Surrogate-model predictions

{"compound": "ScB12(110) (Fm-3m)/Pd16S7(110) (I-43m) stack", "method": "ML-r2SCAN+rVV10", "W_sep [J/m2]": 3.36}